# Estimates from a network trained on simulations for materials that may not exist (not calculations)

With ML-r²SCAN, we obtain for Ag2Sb2O5F2 in C2/c a clamped-ion dielectric permittivity ε(∞) of 4.12.
With ML-HSE06, we obtain for barium molybdate (BaMoO4) in I41/a a clamped-ion dielectric permittivity ε(∞) of 3.26.
Calculations on ZnBeO2 in Pna21 with ML-HSE06 yield a clamped-ion dielectric permittivity ε(∞) of 3.35.
With ML-HSE06, we obtain for Sr3CdPbO6 in R-3c a clamped-ion dielectric permittivity ε(∞) of 4.00.
Calculations on Ga2HfTaN5 in Pca21 with ML-HSE06 yield a clamped-ion dielectric permittivity ε(∞) of 6.75.
Calculations on BaSrAl4O8 in Imm2 with ML-r²SCAN yield a clamped-ion dielectric permittivity ε(∞) of 2.89.
With ML-r²SCAN, we obtain for potassium tetrafluorochlorate (KClF4) in I4/mcm a clamped-ion dielectric permittivity ε(∞) of 2.19.
With ML-HSE06, we obtain for TeSO4 in Cc a clamped-ion dielectric permittivity ε(∞) of 3.83.
With ML-r²SCAN, we obtain for Nd2GdAsP2O12 in P-1 a clamped-ion dielectric permittivity ε(∞) of 3.26.
Calculations on K4Zn4P2O11 in Pbcn with ML-HSE06 yield a clamped-ion dielectric permittivity ε(∞) of 2.56.
With ML-HSE06, we obtain for CaSc2S4 in Fd-3m a clamped-ion dielectric permittivity ε(∞) of 5.13.
Calculations on CuLa2S4O16 in R32 with ML-r2SCAN and HSE06 yield a clamped-ion dielectric permittivity ε(∞) of 2.68.
Calculations on InAlSnO4 in Pc with ML-r²SCAN yield a r2SCAN electronic dielectric constant of 4.38.
With ML-r²SCAN, we obtain for Zn2Si2SbP3 in C2 a r2SCAN electronic dielectric constant of 10.7.
With ML-HSE06, we obtain for Cs2MgCl4 in I4/mmm a clamped-ion dielectric permittivity ε(∞) of 2.64.
With ML-r²SCAN, we obtain for Ag2InAlTe4 in I-4 a clamped-ion dielectric permittivity ε(∞) of 8.5.
With ML-HSE06, we obtain for Sr2TiVO6 in C2/m a clamped-ion dielectric permittivity ε(∞) of 5.38.
Calculations on CdNiO2 in I41/amd with ML-r2SCAN+U and HSE06 yield a clamped-ion dielectric permittivity ε(∞) of 5.12.
Calculations on CsZrF4 in P21/m with ML-HSE06 yield a clamped-ion dielectric permittivity ε(∞) of 2.51.
Calculations on Ca2YSbO6 in R3 with ML-HSE06 yield a clamped-ion dielectric permittivity ε(∞) of 3.48.
With ML-HSE06, we obtain for Y2Ti4Se2O15 in C2/m a clamped-ion dielectric permittivity ε(∞) of 4.47.
Calculations on germanium difluoride (GeF2) in Pnma with ML-r²SCAN yield a r2SCAN electronic dielectric constant of 3.04.
Calculations on Cr3Si4O12 in C2 with ML-r2SCAN+U and HSE06 yield a clamped-ion dielectric permittivity ε(∞) of 3.23.
Calculations on KRbCa2SCl2O in Pnma with ML-r²SCAN yield a clamped-ion dielectric permittivity ε(∞) of 3.05.